| compound | symmetry | case | theory | remark | transition level below conduction band (0/-1) [eV] |
|---|---|---|---|---|---|
| WS2 | R3m | substitutional arsenic impurity at the sulfur site | ML-r2SCAN+rVV10 with HSE06 band edges | further charges may be stable | 1.49 |
| Li2BeSiTe4 | I-42m | Li vacancy | ML-HSE06 hybrid DFT | further charges may be stable | 1.45 |
| MgGeN2 | Pna21 | interstitial N | ML-HSE06 hybrid DFT | further charges may be stable | 1.39 |
| Mg7ZnIn8As8Se8 | C2/m | As on Se's site | ML-HSE06 hybrid DFT | further charges may be stable | 1.09 |
| CsNaTe | P4/nmm | substitutional nitrogen impurity at the tellurium site | ML-HSE06 hybrid DFT | further charges may be stable | 0.46 |
| CdB4As4S | R3m | sulfur-site vacancy | ML-DD-RSH-CAM | further charges may be stable | 0.58 |
| FeInO3 | Pnma | substitutional magnesium impurity at the indium site | ML-r2SCAN with HSE06 band edges | further charges may be stable | 2.52 |
| Sr2ZnBiP | P21/m | substitutional carbon impurity at the bismuth site | ML-HSE06 hybrid DFT | further charges may be stable | 0.84 |